Surrogate-model predictions for known or invented materials.

Formula  Functional  Remark  Work of adhesion (capped at twice the metal surface energy) [J/m²]
N-terminated Ta2N(0001) (ε-Fe2N structure)/CuZn(110) interface  ML-r2SCAN+rVV10  this method failed a lab check  1.7
CeO2(111) (fluorite structure)/Ag(111) interface  ML-r2SCAN+rVV10  this method failed a lab check  0.8
HfO2(100) (polar orthorhombic hafnia structure)/TiN(001) interface  ML-r2SCAN+rVV10  this method failed a lab check  1.4
BaF2(111) (fluorite structure)/Os(0001) interface  ML-r2SCAN+rVV10  this method failed a lab check  0.6
SiC(10−10) (4H structure)/Mo(110) interface  ML-r2SCAN+rVV10  this method failed a lab check  4.0
W2C(101) (ζ-Fe2N structure)/Ta(110) interface  ML-r2SCAN+rVV10  this method failed a lab check  5
CuPd(110) on Y2SiO5(001) (X2 oxyorthosilicate structure)  ML-r2SCAN+rVV10  this method failed a lab check  1.1
HfN(001) (rock salt structure)/Pb(001) interface  ML-r2SCAN+rVV10  this method failed a lab check  0.9
CaF2(110) (fluorite structure)/Zn(0001) interface  ML-r2SCAN+rVV10  this method failed a lab check  0.45
TiSi2(001) (C49 structure)/Pd(001) interface  ML-r2SCAN+rVV10  this method failed a lab check  4.2
Sb(0001) on Sc2O3(110) (bixbyite structure)  ML-r2SCAN+rVV10  this method failed a lab check  0.42
NiGe(111) (MnP structure)/Cu3Au(111) interface  ML-r2SCAN+rVV10  this method failed a lab check  2.5
PbF2(110) (fluorite structure)/Pt(111) interface  ML-r2SCAN+rVV10  this method failed a lab check  0.7
Zr-terminated SrZrO3(101) (orthorhombic perovskite structure)/Ga(010) interface  ML-r2SCAN+rVV10  this method failed a lab check  1.0
LiNbO3(11−20) (lithium niobate structure)/NiAl(110) interface  ML-r2SCAN+rVV10  this method failed a lab check  1.1
Pd(111) on SrSnO3(001) (orthorhombic perovskite structure)  ML-r2SCAN+rVV10  this method failed a lab check  1.6
MoSi2(110) (molybdenum disilicide structure)/CoAl(110) interface  ML-r2SCAN+rVV10  this method failed a lab check  4.0
TiO2(101) (rutile structure)/Zr(0001) interface  ML-r2SCAN+rVV10  this method failed a lab check  3.3
W-terminated W2B(001) (CuAl2 structure)/Sn(100) interface  ML-r2SCAN+rVV10  this method failed a lab check  1.2
Al(001) on V-ended VB2(0001) (aluminium diboride structure)  ML-r2SCAN+rVV10  this method failed a lab check  2.4
B-terminated Mo2B(001) (CuAl2 structure)/V(110) interface  ML-r2SCAN+rVV10  this method failed a lab check  6
Fe(110) on Ta2B(101) (CuAl2 structure)  ML-r2SCAN+rVV10  this method failed a lab check  4.7
TiSi2(111) (C49 structure)/Sn(100) interface  ML-r2SCAN+rVV10  this method failed a lab check  1.2
B-terminated ZrB2(0001) (aluminium diboride structure)/Ni(111) interface  ML-r2SCAN+rVV10  this method failed a lab check  5